AgBiSnTe₄ (Imma, orthorhombic) / ML-r2SCAN / hydrostatic bulk modulus: 42 GPa
RaCoPbH (P3m1) / ML-r²SCAN+rVV10 / ab-plane effective electron mass: 0.41 m0
Sr₁₀CoFe₄Mo₅S₃₀ (P1̄, triclinic) / ML-r²SCAN+U / largest atomic magnetic moment: 3.65 μB
Ba₃Ir₂ (Fmmm, orthorhombic) / ML-r2SCAN / reflectance (λ = 650 nm): 43.7 %